Estimated by a model fitted to DFT

α-Al2O3 in R-3c, rhombohedral, lanthanum-chromium pair (La_Al–Cr_i) by surrogate HSE06 hybrid DFT (remark: shallow levels aren't counted) -> transition level above valence band (+4/+3) 0.02 eV
c-BAs, barium-silicon pair (Ba_B–Si_B) by ML-HSE06 hybrid DFT (remark: shallow levels aren't counted) -> transition level above valence band (+1/0) 0.73 eV
monoclinic HfO2 in P21/c, monoclinic, zirconium-chromium pair (Zr_Hf–Cr_i) by ML-estimated HSE06 hybrid DFT (remark: shallow levels aren't counted) -> transition level above valence band (+3/+2) 2.16 eV
rutile (TiO2), iodine-copper pair (I_O–Cu_i) by ML-HSE06 hybrid DFT (remark: shallow levels aren't counted) -> transition level above valence band (+5/+3) 0.53 eV
zinc-blende SiGe in F-43m, Br on Ge's site next to Ga on Si's site, an ordered alloy by ML-HSE06 hybrid DFT (remark: shallow levels aren't counted) -> transition level above valence band (+1/0) 0.68 eV
β-Ga2O3 in C2/m, monoclinic, carbon-gallium pair (C_Ga–Ga_i) by estimated HSE06 hybrid DFT (remark: shallow levels aren't counted) -> transition level above valence band (+4/+2) 2.53 eV
4H-SiC, magnesium-antimony pair (Mg_Si–Sb_C) by ML-predicted HSE06 hybrid DFT (remark: shallow levels aren't counted) -> transition level above valence band (+1/0) 0.84 eV
HfZrO4 in Pc, P on Hf's site next to S on O's site, an ordered alloy by ML-estimated HSE06 hybrid DFT (remark: shallow levels aren't counted) -> transition level above valence band (+5/+3) 1.64 eV
quartz (SiO2) in P3221, trigonal, carbon-potassium pair (C_i–K_i) by surrogate HSE06 hybrid DFT (remark: shallow levels aren't counted) -> transition level above valence band (+2/+1) 2.3 eV
monoclinic ZrO2 in P21/c, In on Zr's site next to Nb on Zr's site by ML-predicted HSE06 hybrid DFT (remark: shallow levels aren't counted) -> transition level above valence band (0/-1) 4.02 eV
cubic ZnS, chlorine-manganese pair (Cl_S–Mn_i) by surrogate HSE06 hybrid DFT (remark: shallow levels aren't counted) -> transition level above valence band (+3/+2) 0.44 eV
wurtzite ZnO in P63mc, Ag on Zn's site next to Se on O's site by surrogate HSE06 hybrid DFT (remark: shallow levels aren't counted) -> transition level above valence band (+3/+1) 0.33 eV
2H-WSe2, lithium-vacancy pair (Li_W–v_Se) by surrogate HSE06 hybrid DFT (remark: shallow levels aren't counted) -> transition level above valence band (-2/-3) 1.42 eV
h-BN in P63/mmc, hexagonal, germanium-rhenium pair (Ge_B–Re_B) by ML-HSE06 hybrid DFT (remark: shallow levels aren't counted) -> transition level above valence band (0/-1) 3.94 eV
C in Fd-3m, P on C's site next to interstitial Fe by ML-estimated HSE06 hybrid DFT (remark: shallow levels aren't counted) -> transition level above valence band (+2/+1) 2.24 eV
c-Si, phosphorus-chromium pair (P_Si–Cr_i) by ML-predicted HSE06 hybrid DFT (remark: shallow levels aren't counted) -> transition level above valence band (+2/+1) 0.57 eV
wurtzite GaN in P63mc, hexagonal, carbon-cobalt pair (C_i–Co_i) by estimated HSE06 hybrid DFT (remark: shallow levels aren't counted) -> transition level above valence band (0/-1) 3.09 eV
hafnon (HfSiO4), beryllium-hydrogen pair (Be_i–H_i) by ML-estimated HSE06 hybrid DFT (remark: shallow levels aren't counted) -> transition level above valence band (+1/-1) 5.73 eV
rhombohedral LaAlO3 in R-3c, C on La's site next to Mg on La's site by ML-predicted HSE06 hybrid DFT (remark: shallow levels aren't counted) -> transition level above valence band (+3/+2) 0.21 eV
InGaZnO4 in P2/m, monoclinic, rhenium-zinc pair (Re_In–Zn_Ga), ordered alloy structure by ML-estimated HSE06 hybrid DFT (remark: shallow levels aren't counted) -> transition level above valence band (+3/+2) 1.43 eV
cubic Sc2O3, iron-nitrogen pair (Fe_Sc–N_O) by ML-HSE06 hybrid DFT (remark: shallow levels aren't counted) -> transition level above valence band (+1/0) 2.09 eV
zinc-blende AlAs, vacancy-potassium pair (v_As–K_i) by ML-HSE06 hybrid DFT (remark: shallow levels aren't counted) -> transition level above valence band (+2/0) 0.92 eV
wurtzite AlN in P63mc, hexagonal, arsenic-boron pair (As_N–B_Al) by ML-predicted HSE06 hybrid DFT (remark: shallow levels aren't counted) -> transition level above valence band (+4/+3) 0.28 eV
zinc-blende InP in F-43m, cubic, vacancy-copper pair (v_In–Cu_i) by ML-predicted HSE06 hybrid DFT (remark: shallow levels aren't counted) -> transition level above valence band (+1/0) 0.21 eV
hexagonal La2O3 in P-3m1, Be on La's site next to interstitial Fe by estimated HSE06 hybrid DFT (remark: shallow levels aren't counted) -> transition level above valence band (-2/-3) 4.98 eV
β-Si3N4 in P63/m, K on Si's site next to interstitial H by ML-HSE06 hybrid DFT (remark: shallow levels aren't counted) -> transition level above valence band (0/-1) 1.72 eV
2H-MoS2, tantalum-titanium pair (Ta_Mo–Ti_Mo) by estimated HSE06 hybrid DFT (remark: shallow levels aren't counted) -> transition level above valence band (-2/-3) 1.14 eV
periclase (MgO), arsenic-zirconium pair (As_O–Zr_Mg) by surrogate HSE06 hybrid DFT (remark: shallow levels aren't counted) -> transition level above valence band (0/-1) 5.93 eV
diamond-cubic Ge, tungsten-nitrogen pair (W_Ge–N_i) by surrogate HSE06 hybrid DFT (remark: shallow levels aren't counted) -> transition level above valence band (+1/0) 0.74 eV
zinc-blende GaAs, beryllium-tantalum pair (Be_Ga–Ta_Ga) by ML-predicted HSE06 hybrid DFT (remark: shallow levels aren't counted) -> transition level above valence band (0/-1) 1.19 eV
wurtzite BeO in P63mc, hexagonal, rhenium-scandium pair (Re_Be–Sc_Be) by ML-predicted HSE06 hybrid DFT (remark: shallow levels aren't counted) -> transition level above valence band (+3/+2) 3.03 eV
ZrSiO4 in I41/amd, Li on Si's site next to Na on Zr's site by ML-HSE06 hybrid DFT (remark: shallow levels aren't counted) -> transition level above valence band (+1/0) 0.5 eV